crystal  symmetry  functional  plasma frequency [eV]
PrTaSiGe2Pt  P2_1/c  ML-r2SCAN  2.56
Ba4PdAu3  Pmm2  ML-r2SCAN  3.60
Sr2NbV  Fm-3m  ML-r2SCAN  2.48
In2AgAl4  R-3m  ML-r2SCAN  8.35
LaMg11Mn  C2/m  ML-r2SCAN  3.13
HfZr2Fe  C2/m  ML-r2SCAN  2.45
AlSi2Bi  R3m  ML-r²SCAN+rVV10  3.71
BaY8Os4Pd3O14  P-6m2  ML-r2SCAN  2.34